## amorphous Ga63Si26Ag11 oxide
ML-r²SCAN results
remark: a learned potential made the glass
static dielectric constant: 9

## Al0.77Hf0.23O0.413N0.801 glass
ML-r²SCAN results
remark: a learned potential made the glass
static dielectric constant: 13

## amorphous C48Si36B9O7 at 2.226 g/cm³
ML-r²SCAN results
remark: a learned potential made the glass
static dielectric constant: 10

## 60.6SiO2–16.1K2O–12.9P2O5–10.3GeO2 glass (mol%)
ML-r²SCAN results
remark: a learned potential made the glass
static dielectric constant: 5.3

## 41.9Nb2O5–45TeO2–13.2Bi2O3 glass (mol%)
ML-r²SCAN results
remark: a learned potential made the glass
static dielectric constant: 26

## Si₂₈.₄Ta₁₁O₁₃.₃N₄₇.₃ glass
ML-r²SCAN results
remark: a learned potential made the glass
static dielectric constant: 12

## 26.6Nb2O5–41.8TiO2–31.6SiO2 glass (mol%)
ML-r²SCAN results
remark: a learned potential made the glass
static dielectric constant: 17

## Zr29Si14Se57 glass
ML-r²SCAN results
remark: a learned potential made the glass
static dielectric constant: 16

## 46P2O5–32.1ZrO2–21.9SiO2 glass (mol%)
ML-r²SCAN results
remark: a learned potential made the glass
static dielectric constant: 6.6

## 39.7Al2O3–25.6B2O3–34.7ZrO2 glass (mol%)
ML-r²SCAN results
remark: a learned potential made the glass
static dielectric constant: 10

## 72.7SiO2–17.6Bi2O3–3.6Al2O3–6.1CaO glass (mol%)
ML-r²SCAN results
remark: a learned potential made the glass
static dielectric constant: 9

## amorphous As38Ti33S29
ML-r²SCAN results
remark: a learned potential made the glass
static dielectric constant: 22

## Ge24Sb16Te60 glass
ML-r²SCAN results
remark: a learned potential made the glass
static dielectric constant: 38

## 49.7SiO2–43.5MgO–3.6B2O3–3.1TeO2 glass (mol%)
ML-r²SCAN results
remark: a learned potential made the glass
static dielectric constant: 6.6

## amorphous Si52Ge27Sr21 oxide
ML-r²SCAN results
remark: a learned potential made the glass
static dielectric constant: 6.8

## amorphous Ti32Zr29Sc22Hf17 oxide
ML-r²SCAN results
remark: a learned potential made the glass
static dielectric constant: 24